Values estimated by a neural network for materials that may not exist (not simulated directly):

Task: estimate the ML-r²SCAN+rVV10 result for rubidium selenide (111) covered by zirconium silicon sulfide (001) (remark: this method failed a lab check).
Answer: work of interfacial separation 0.3 J/m^2

Q: What does ML-r²SCAN+rVV10 give for chromium (110) covered by Pt2B (10-10) (remark: this method failed a lab check)?
A: The work of interfacial separation is 4.4 J/m^2.

Q: What does ML-r²SCAN+rVV10 give for lutetium niobate (110) covered by vanadium aluminum carbide (0001) (remark: this method failed a lab check)?
A: The work of interfacial separation is 1.7 J/m^2.

Task: estimate the ML-r²SCAN+rVV10 result for AgScO2 (01-12) covered by Nb4AlC3 (0001) (remark: this method failed a lab check).
Answer: work of interfacial separation 2.7 J/m^2

Q: What does ML-r²SCAN+rVV10 give for cesium oxide (0001) covered by potassium chloride (100) (remark: this method failed a lab check)?
A: The work of interfacial separation is 0.1 J/m^2.

Q: What does ML-r²SCAN+rVV10 give for arsenic telluride (100) covered by calcium chromate (100) (remark: this method failed a lab check)?
A: The work of interfacial separation is 0.2 J/m^2.

Q: What does ML-r²SCAN+rVV10 give for Cc Ga2S3(010) on Fm-3m PbSe(100) (remark: this method failed a lab check)?
A: The work of interfacial separation is 0.5 J/m^2.

Q: What does ML-r²SCAN+rVV10 give for platinum(II) sulfide (101) covered by MgAg (110) (remark: this method failed a lab check)?
A: The work of interfacial separation is 1.9 J/m^2.

Task: estimate the ML-r²SCAN+rVV10 result for P-62m CaAgP(10-10) on Cmc21 Ca3Ti2O7(100) (remark: this method failed a lab check).
Answer: work of interfacial separation 1.2 J/m^2

Q: What does ML-r²SCAN+rVV10 give for zinc oxide (11-20) covered by boron arsenide (110) (remark: this method failed a lab check)?
A: The work of interfacial separation is 1.6 J/m^2.

Q: What does ML-r²SCAN+rVV10 give for Ag2BaSnSe4 (100) covered by chromium aluminum carbide (0001), fit 2 (remark: this method failed a lab check)?
A: The work of interfacial separation is 2.5 J/m^2.

Task: estimate the ML-r²SCAN+rVV10 result for cubic carbon (100) covered by neodymium oxytelluride (101) (remark: this method failed a lab check).
Answer: work of interfacial separation 1.0 J/m^2

Q: What does ML-r²SCAN+rVV10 give for titanium dioxide (100) [P42/mnm] covered by KErTe2 (10-14) (remark: this method failed a lab check)?
A: The work of interfacial separation is 0.7 J/m^2.

Task: estimate the ML-r²SCAN+rVV10 result for LiC (011) covered by tungsten disulfide (0001) (remark: this method failed a lab check).
Answer: work of interfacial separation 0.3 J/m^2

Q: What does ML-r²SCAN+rVV10 give for scandium aluminate (001) covered by SrNb4O6 (001) (remark: this method failed a lab check)?
A: The work of interfacial separation is 1.5 J/m^2.

Task: estimate the ML-r²SCAN+rVV10 result for bismuth tantalate (010) covered by neodymium monosulfide (100) (remark: this method failed a lab check).
Answer: work of interfacial separation 1.4 J/m^2

Task: estimate the ML-r²SCAN+rVV10 result for triclinic HZO (001) [baddeleyite (001)] covered by Hf5Ge3 (10-10) (remark: this method failed a lab check).
Answer: work of interfacial separation 2.7 J/m^2

Task: estimate the ML-r²SCAN+rVV10 result for copper (100) covered by gold (100) (remark: this method failed a lab check).
Answer: work of interfacial separation 3.0 J/m^2

Task: estimate the ML-r²SCAN+rVV10 result for C2/m NbTe2(20-1) on F-43m LiAlSi(110) (remark: this method failed a lab check).
Answer: work of interfacial separation 0.6 J/m^2

Q: What does ML-r²SCAN+rVV10 give for ScAuSn (100) covered by samarium (0001) (remark: this method failed a lab check)?
A: The work of interfacial separation is 2.3 J/m^2.

Task: estimate the ML-r²SCAN+rVV10 result for molybdenum phosphide (10-11) covered by A15 tungsten (110) (remark: this method failed a lab check).
Answer: work of interfacial separation 5.2 J/m^2

Q: What does ML-r²SCAN+rVV10 give for P42/mnm CrO2(100) on Pm-3m RbCaF3(100) (remark: this method failed a lab check)?
A: The work of interfacial separation is 0.6 J/m^2.

Q: What does ML-r²SCAN+rVV10 give for R-3m Bi2Te3(0001) on P42/mnm SnO2(100), fit 2 (remark: this method failed a lab check)?
A: The work of interfacial separation is 0.3 J/m^2.

Q: What does ML-r²SCAN+rVV10 give for B3 magnesium sulfide (100) covered by zinc metatitanate (0001), fit 2 (remark: this method failed a lab check)?
A: The work of interfacial separation is 1.4 J/m^2.

Task: estimate the ML-r²SCAN+rVV10 result for R-3c AlF3(0001) on P63/mmc Ti2GaN(0001) (remark: this method failed a lab check).
Answer: work of interfacial separation 2.3 J/m^2

Q: What does ML-r²SCAN+rVV10 give for AlInP2 (100) [zincblende (110)] covered by YGe3 (001) (remark: this method failed a lab check)?
A: The work of interfacial separation is 1.2 J/m^2.

Q: What does ML-r²SCAN+rVV10 give for Cs2HgO2 (101) covered by Pt2Te3 (0001) (remark: this method failed a lab check)?
A: The work of interfacial separation is 0.2 J/m^2.

Task: estimate the ML-r²SCAN+rVV10 result for cubic copper(I) iodide (110) covered by niobium pentoxide (100) (remark: this method failed a lab check).
Answer: work of interfacial separation 0.3 J/m^2

Task: estimate the ML-r²SCAN+rVV10 result for barium molybdate (001) covered by silver (111) (remark: this method failed a lab check).
Answer: work of interfacial separation 0.5 J/m^2

Q: What does ML-r²SCAN+rVV10 give for digallium pentatelluride (101) covered by iron (100), fit 3 (remark: this method failed a lab check)?
A: The work of interfacial separation is 2.1 J/m^2.

Task: estimate the ML-r²SCAN+rVV10 result for potassium peroxide (111) covered by CoGa3 (100) (remark: this method failed a lab check).
Answer: work of interfacial separation 0.8 J/m^2

Q: What does ML-r²SCAN+rVV10 give for gallium antimonide (111)A covered by V8N (100) (remark: this method failed a lab check)?
A: The work of interfacial separation is 2.9 J/m^2.